Approximate values from a learned model for known or invented materials (not simulated directly).

formula	space group	theory	colour CIELAB (L*)
SrCaWGe3	#69	ML-r²SCAN	72.1